Estimated by a model fitted to DFT

| formula | space group | system | theory | result |
|---|---|---|---|---|
| monoclinic ZrO2 | - | extra, interstitial O atom beside F in place of one O atom | ML-HSE06 | binding energy of the complex formed via F_O(+1) + O_i(-2) → F_O–O_i(-1) 1.12 eV |
| Si2N2O | Cmc21 | substitutional Na on the Si site directly beside a vacancy left by a missing Si atom | ML-predicted HSE06 | energy gain upon Na_Si(-3) + v_Si(-3) → Na_Si–v_Si(-6) -2.05 eV |
| diamond cubic Si | Fd-3m | As on Si's site next to Mg on Si's site | ML-estimated HSE06 | binding energy of the pair in charge state +1 0.93 eV |
| wurtzite ZnO | P63mc | Ag on Zn's site next to C on O's site | ML-HSE06 | reaction energy gain for Ag_Zn(-1) + C_O(0) → Ag_Zn–C_O(-1) 0.36 eV |
| 4H-SiC | - | Be_i-H_i complex | estimated HSE06 | complex binding energy, Be_i(+2) + H_i(-1) → Be_i–H_i(+1) 2.3 eV |
| Hf0.5Zr0.5O2 in hafnia's polar orthorhombic form, with Hf and Zr in alternate (001) planes | - | one Ti atom in place of a host Hf atom next to the In-on-Zr substitution | surrogate HSE06 | binding energy (Fermi level at the conduction band's bottom) -0.22 eV |
| rutile SnO2 | - | C on O's site next to interstitial H | surrogate HSE06 | association energy for C_O(+6) + H_i(+1) → C_O–H_i(+7) -1.63 eV |
| monoclinic HfO2 | P21/c | Na interstitial beside Cu at a Hf site | estimated HSE06 | binding energy of the pair in charge state -2 1.9 eV |
| bulk 2H-WS2 | - | O on S's site next to Sn on W's site | ML-predicted HSE06 | energy lowering upon pairing, O_S(0) + Sn_W(-2) → O_S–Sn_W(-2) 0.27 eV |
| beta-Si3N4 | - | Sb at a site normally held by Si next to a single O interstitial | estimated HSE06 | neutral binding energy 2.74 eV |
| wurtzite GaN | - | complex of oxygen on the nitrogen site and a Sb_Ga substitution | surrogate HSE06 | binding energy evaluated at mid-gap -1.44 eV |
| cubic Y2O3 | Ia-3 | Cl interstitial beside a F_O substitution | ML-estimated HSE06 | binding energy (positive if they attract) (F_O(+1) + Cl_i(+2) → F_O–Cl_i(+3)) -0.31 eV |